Estimates, from a fitted model

# ML-estimated forbidden gap [eV]; ML-estimated average volume per atom [Å³]; ML-estimated isotropic shear modulus [GPa]
Zr2Cs3S18As5 = 2.24 27.3 11.0
Sr0.98Al0.02O = 5.71 16.88 58
Rb$_4$Si$_3$B$_6$O$_{17}$ = 7.29 12.50 45.1
Tb$_{0.7}$Tl$_{0.3}$In$_3$S$_6$ = 1.64 22.7 25.5
Ag$_2$Cu$_2$SnS$_4$ = 1.22 20.4 18.1
CsSnAsS5 = 2.26 28.5 10.6
Tm$_{0.56}$Lu$_{0.44}$VO$_4$ = 3.64 12.93 55
Rb$_2$MnI$_{0.76}$Br$_{5.24}$ = 2.00 33.6 7.5